Surrogate-model predictions

{"formula": "BN", "case": "interstitially diffusing Cr in the +2 charge state, hexagonal", "xc": "ML-estimated r2SCAN", "migration barrier [eV]": 0.46}
{"formula": "InP", "sg": "F-43m", "case": "Mo migration by the interstitial mechanism, zinc-blende, charge +1", "xc": "ML-r2SCAN", "migration barrier [eV]": 1.03}